Estimates for ideal, clean interfaces

Task: estimate the estimated r²SCAN+rVV10 result for HfH₂(101) (I4/mmm) on a V₆C₅(0001) (P3₁12) substrate.
Answer: interfacial work of separation 4.28 J/m²

Q: What does estimated r²SCAN+rVV10 give for MoP(10-11) (P-6m2) on a LaOS(110) (Cmce) substrate (remark: this method failed a lab check: work of separation)?
A: The interfacial work of separation is 1.45 J/m².

Task: estimate the estimated r²SCAN+rVV10 result for P6/mmm YSi2(11-20) on Pbcn W2C(101).
Answer: interfacial work of separation 3.55 J/m²

Q: What does estimated r²SCAN+rVV10 give for MoSi₂(101) (I4/mmm) on a Ru(0001) (P6₃/mmc) substrate?
A: The interfacial work of separation is 4.57 J/m².

Q: What does estimated r²SCAN+rVV10 give for Fm-3m LuS(100) on Pmc21 AlGaN2(010) [wurtzite (10-10)] (remark: this method failed a lab check: work of separation)?
A: The interfacial work of separation is 1.73 J/m².

Q: What does estimated r²SCAN+rVV10 give for P63/mmc Cr2AlC(0001) on P212121 BaGeO3(001) (remark: this method failed a lab check: work of separation)?
A: The interfacial work of separation is 1.12 J/m².

Task: estimate the estimated r²SCAN+rVV10 result for Nb₂GaC(0001) (P6₃/mmc) on a MoO₃(100) (Pnma) substrate (remark: this method failed a lab check: work of separation).
Answer: interfacial work of separation 3.87 J/m²

Q: What does estimated r²SCAN+rVV10 give for CoPt(101) (P4/mmm) on an Ag(111) (Fm-3m) substrate?
A: The interfacial work of separation is 2.67 J/m².